LiYMgP<sub>2</sub> in P2<sub>1</sub>/m / ML-r2SCAN, quasi-harmonic to first order / average linear CTE at room temperature (r2SCAN): 12.9 ppm/°C
Y<sub>2</sub>Te<sub>3</sub> (yttrium(III) telluride) in R-3m / ML-r2SCAN+rVV10, quasi-harmonic to first order / average linear CTE at room temperature (r2SCAN): 12.7 ppm/°C
CsLaSc<sub>4</sub>Hf<sub>2</sub>N<sub>8</sub> in R-3m / ML-r2SCAN, quasi-harmonic to first order / average linear CTE at room temperature (r2SCAN): 9.9 ppm/°C
Ba<sub>2</sub>SiS<sub>4</sub> (barium thiosilicate) in Pnma / ML-r2SCAN, quasi-harmonic to first order / average linear CTE at room temperature (r2SCAN): 19.7 ppm/°C